Li2Ag2ThS4 (C2/m, no. 12)
functional: ML-r2SCAN meta-GGA
E_f: -1.29 eV/atom

CdSe (000-1) with an Ir2P overlayer
functional: ML-r2SCAN meta-GGA
interfacial energy: 1.03 J m-2

WMo31O48 (R3)
functional: ML-r2SCAN+U
me*: 9.8 m₀

Ba3Mg8Zn3 (Immm, no. 71)
functional: ML-r2SCAN meta-GGA
plasma energy ħω_p: 3.15 eV